Properties predicted by machine learning for materials that may not exist.

Crystal, Functional, Remark, Predicted Eg (Tauc) [eV]
amorphous Ti24Se31Ag45, ML-r2SCAN with HSE06's shift, a learned potential made the glass; this method failed a lab check, 1.81
"Nb2O5–SiO2 glass (44.9 mol% Nb2O5, 55.1 mol% SiO2)", ML-r2SCAN with HSE06's shift, a learned potential made the glass; this method failed a lab check, 4.42
"Al2O3–HfO2–Ta2O5 glass (53.9 mol% Al2O3, 43.8 mol% HfO2, 2.3 mol% Ta2O5)", ML-r2SCAN with HSE06's shift, a learned potential made the glass; this method failed a lab check, 5.57
Te75Al25 glass, ML-r2SCAN with HSE06's shift, a learned potential made the glass; this method failed a lab check, 0.90
Ge50Sb6Se32S12 glass (at.%), ML-r2SCAN with HSE06's shift, a learned potential made the glass; this method failed a lab check, 0.66
"Al2O3–Nb2O5 glass (68 mol% Al2O3, 32 mol% Nb2O5)", ML-r2SCAN with HSE06's shift, a learned potential made the glass; this method failed a lab check, 4.40
Ge21Te38S41 glass (at.%), ML-r2SCAN with HSE06's shift, a learned potential made the glass; this method failed a lab check, 0.98
amorphous Sn68W20Ga12 oxide, ML-r2SCAN with HSE06's shift, a learned potential made the glass; this method failed a lab check, 3.31